Rough figures, taken from calculations and perturbed at random

{"formula": "4H-SiC", "case": "1NN complex of substitutional F on the C site with Ga occupying one Si site", "xc": "approximate HSE06", "thermodynamic +2/0 level above the valence band [eV]": 1.16}
{"formula": "monoclinic HfO2", "sg": "P21/c", "case": "F_i defect paired with one Sr atom in place of a host Hf atom at nearest-neighbour distance", "xc": "approximate HSE06", "remark": "Sr_Hf–F_i(0) can rearrange into a lower defect; the host may rearrange around Sr_Hf–F_i(0); Sr_Hf–F_i(-1) can rearrange into a lower defect; the host may rearrange around Sr_Hf–F_i(-1); Sr_Hf–F_i can rearrange into a lower defect", "transition level for 0/-1 relative to the VBM [eV]": 0.2}